| Crystal | Space group | Case | Method | Phonon frequency at which cumulative κ_lat reaches 90% of the total [cm^-1] |
|---|---|---|---|---|
| GdAlS3 | Pna21 | at 300 K | ML-r2SCAN meta-GGA | 125 |
| CdH26C30I2N12 | Pccm | at 300 K | ML-r2SCAN+rVV10 | 149 |
| Tb2OSe2 | P21/c | at 300 K | ML-r2SCAN meta-GGA | 121 |
| Ga4P3N | P-43m | at 300 K | ML-r2SCAN meta-GGA | 128 |
| Cs3Fe3(BO3)4 | P-43m | at 300 K | ML-r2SCAN+U | 161 |
| Sr4CaSn2N6 | Fddd | at 300 K | ML-r2SCAN meta-GGA | 223 |
| Li2S | Pnma | at 300 K | ML-r2SCAN meta-GGA | 248 |
| Y2O2(SO4) | I-42m | at 300 K | ML-r2SCAN meta-GGA | 267 |
| SrKAsO4 | Cmcm | at 300 K | ML-r2SCAN meta-GGA | 193 |
| AgCuIn2Se4 | I-42m | at 300 K | ML-r2SCAN+rVV10 | 77 |
| SrRuO4 | I41/amd | at 300 K | ML-r2SCAN meta-GGA | 133 |
| ytterbium orthoborate | R-3c | at 300 K | ML-r2SCAN meta-GGA | 169 |
| Tl2PbMnS4 | C2/c | at 300 K | ML-r2SCAN+rVV10 | 111 |
| Mg4Te3Se | I-42m | at 300 K | ML-r2SCAN+rVV10 | 73.7 |
| HfTh2Zr2Se4S6 | C2 | at 300 K | ML-r2SCAN+rVV10 | 86 |
| SiSb | C2/m | at 300 K | ML-r2SCAN+rVV10 | 98 |
| PbBi6Te10 | R-3m | at 300 K | ML-r2SCAN+rVV10 | 79 |
| Mn8Ga16Co7SnO48 | P21/c | at 300 K | ML-r2SCAN+U | 168 |
| Ba6Sc6Si2Se15S4 | P3m1 | at 300 K | ML-r2SCAN+rVV10 | 105 |
| Li2BSO4F3 | Imma | at 300 K | ML-r2SCAN meta-GGA | 262 |
| Ra3Hf2O7 | I4/mmm | at 300 K | ML-r2SCAN meta-GGA | 264 |
| Ba3GeO | Imma | at 300 K | ML-r2SCAN+rVV10 | 203 |
| ScSbMg2O6 | R3 | at 300 K | ML-r2SCAN meta-GGA | 185 |
| LiCo(SeO4)F | P-1 | at 300 K | ML-r2SCAN+U | 168 |
| GaB12C2 | C2/c | at 300 K | ML-r2SCAN meta-GGA | 396 |
| TlLiBr2 | C2/c | at 300 K | ML-r2SCAN+rVV10 | 124 |
| RhPTe | Pbca | at 300 K | ML-r2SCAN meta-GGA | 130 |
| CsBa2LiSc2Te6 | P1 | at 300 K | ML-r2SCAN+rVV10 | 87 |
| NaFeCr4Se8 | F-43m | at 300 K | ML-r2SCAN meta-GGA | 98 |
| HoInSeF3 | P1 | at 300 K | ML-r2SCAN meta-GGA | 130 |
| Na2Y3TlTe6 | P-1 | at 300 K | ML-r2SCAN+rVV10 | 95 |
| Ag2ZnSnSeS3 | P1 | at 300 K | ML-r2SCAN meta-GGA | 105 |